Crystal; Symmetry; System; Method; Remark; Result
SnCr2FeMgLiO8(001) surface; No. 12; -; ML-DFT-r2SCAN; -; adsorption energy E_ads of O at the r2SCAN level 1.76 eV
rubidium gallium iodide (RbGaI3); No. 14; -; ML-DFT-HSE06; -; predicted energy band gap 3.46 eV
LaLuO3/La0.5Bi0.5ScO3, strained to LaAlO3 (001); -; -; an ML model of a dielectric-dependent hybrid with spin–orbit coupling; this method failed a lab check; conduction band offset ΔE_c (positive if lower in LaLuO3) -2.26 eV
rubidium mercury nickel fluoride (Rb2HgNiF6); No. 225; -; ML-r²SCAN+U; -; m_e* 0.52 m0
ZrTaMo; Cmcm; -; ML-DFT-r2SCAN; -; compression modulus 170 GPa
LaSiAsO6; No. 149; temperature: 300; ML-DFT-r2SCAN; -; average lattice thermal conductivity κ_L at 300 K without isotope scattering (Boltzmann transport equation, r2SCAN) 11.8 W/m-K
β-(In0.25Ga0.75)2O3/β-(In0.125Ga0.875)2O3, strained to β-Ga2O3 (−201); -; -; an ML model of a dielectric-dependent hybrid with spin–orbit coupling; this method failed a lab check; valence band offset ΔE_v (positive if lower in β-In0.25Ga1.75O3) 0.18 eV
calcium vanadium oxide (Ca2V3O8); No. 173; -; ML-DFT-r2SCAN; -; m_e* 6.3 m0
Y4NbN5; C2/m; -; ML-DFT-r2SCAN; -; predicted energy band gap 0.00 eV
hafnium copper nickel germanide (Hf24Cu2Ni8Ge3); No. 190; -; ML-DFT-r2SCAN; -; predicted energy band gap 0.00 eV
film of RhTe(10-10) on ZnSe(110); -; -; ML-r²SCAN+rVV10 with HSE06 band edges; this method failed a lab check; n-type SBH 1.19 eV
intermetallic SrAgPb(11-22) surface; No. 189; -; ML-DFT-r2SCAN; -; surface formation energy 0.63 J m⁻²